A fitted model's guesses for materials that may not exist (not calculations):

[ML-r2SCAN] amorphous SiO2/HfO2 with a mixed-oxide dipole layer (75% Ac, 25% Tm) (remark: a learned potential made the glass; this method failed a lab check; the HfO2 is largely crystalline): Vth shift = -0.516 V
[ML-r2SCAN] amorphous SiO2/HfO2 gate stack with HoO_x dipole layer (remark: a learned potential made the glass; this method failed a lab check; the HfO2 is largely crystalline): Vth shift = -0.340 V
[ML-r2SCAN] amorphous SiO2/HfO2 with a mixed-oxide dipole layer (75% Lu, 25% Na) (remark: a learned potential made the glass; this method failed a lab check; the HfO2 is largely crystalline): Vth shift = -0.691 V
[ML-r2SCAN] amorphous SiO2/HfO2 with a mixed-oxide dipole layer (75% Rb, 25% U) (remark: a learned potential made the glass; this method failed a lab check; the HfO2 is largely crystalline): Vth shift = -1.337 V
[ML-r2SCAN] amorphous SiO2/HfO2 with an oxide layer of 75% Pb and 25% Th (remark: a learned potential made the glass; this method failed a lab check; the HfO2 is largely crystalline): Vth shift = -0.741 V
[ML-r2SCAN] amorphous SiO2/HfO2 with an oxide layer of U (remark: a learned potential made the glass; this method failed a lab check; the HfO2 is largely crystalline): Vth shift = -0.257 V
[ML-r2SCAN] amorphous SiO2/HfO2 with a mixed-oxide dipole layer (75% La, 25% Sc) (remark: a learned potential made the glass; this method failed a lab check; the HfO2 is largely crystalline): Vth shift = -0.540 V
[ML-r2SCAN] amorphous SiO2/HfO2 with a mixed-oxide dipole layer (75% Li, 25% Te) (remark: a learned potential made the glass; this method failed a lab check; the HfO2 is largely crystalline): Vth shift = -0.940 V
[ML-r2SCAN] amorphous SiO2/HfO2 with a mixed-oxide dipole layer (75% Sc, 25% Ga) (remark: a learned potential made the glass; this method failed a lab check; the HfO2 is largely crystalline): Vth shift = -0.092 V
[ML-r2SCAN] amorphous SiO2/HfO2 stack with an oxide layer whose cations are 50% lithium and 50% ytterbium at a combined areal density of 10.9×10¹⁴ cm⁻² (remark: a learned potential made the glass; this method failed a lab check; the HfO2 is largely crystalline): Vth shift = -0.653 V
[ML-r2SCAN] amorphous SiO2/HfO2 with a mixed-oxide dipole layer (50% Dy, 50% Tl) (remark: a learned potential made the glass; this method failed a lab check; the HfO2 is largely crystalline): Vth shift = -0.795 V
[ML-r2SCAN] amorphous SiO2/HfO2 with a mixed-oxide dipole layer (75% Sr, 25% Ce) (remark: a learned potential made the glass; this method failed a lab check; the HfO2 is largely crystalline): Vth shift = -0.912 V